Surrogate-model predictions

crystal; theory; W_sep [J m-2]
hexagonal Mg (0001) on tetragonal Pt₃Ge (101); surrogate r2SCAN+rVV10; 3.1
rhombohedral UO₂F₂ (0001) on rhombohedral TlBiS₂ (0001); surrogate r2SCAN+rVV10; 0.3